Output of a DFT surrogate for materials that may not exist (not first-principles results)

Ti$_{5}$CrGa$_{3}$Ge (No. 193)
functional: ML-r²SCAN
remark: without LO-TO splitting
maximum zone-center phonon frequency (no LO-TO splitting): 331 cm-1

Ti$_{2}$Mn$_{4}$FeB$_{10}$ (No. 129), (110)-oriented surface
functional: ML-r²SCAN
surface energy per unit area: 2.47 J/m2

a-Si-Ta-O-N (cation ratio Si:Ta = 78:22, N/(N+O) = 0.33)
functional: ML-r²SCAN
remark: a learned potential made the glass
formation energy: -2.19 eV/atom

Nd2Al19Co5Ni5 (I4/mmm)
functional: ML-r²SCAN
remark: 4f levels left out
predicted electronic band gap: 0.00 eV

AgVO$_{3}$ (No. 12), at a temperature of 300 K
functional: ML-r²SCAN
k$_{L}$ (no isotope scattering): 1.53 W/(m K)

MgZn4InGaO8 (R3m), Mg vacancy
functional: ML-HSE06
remark: further charges may be stable
E(0/-1) - E$_{VBM}$: 1.00 eV

Zn0.5625Mg0.4375Se/In0.5625Al0.125Ga0.3125P on Si0.75Ge0.25(110)
functional: ML-HSE06 + spin-orbit coupling
remark: this method failed a lab check
valence band offset E$_{v}$(Zn$_{0.5625}$Mg$_{0.4375}$Se) − E$_{v}$(In$_{0.5625}$Al$_{0.125}$Ga$_{0.3125}$P): -0.78 eV

amorphous Ni–Ir–Al–Mo alloy (47 at.% Ni, 27 at.% Ir, 15 at.% Al and 11 at.% Mo)
functional: ML-r²SCAN
remark: a learned potential made the glass; the modulus is about 15% above a fully relaxed glass's
Young's modulus E: 150 GPa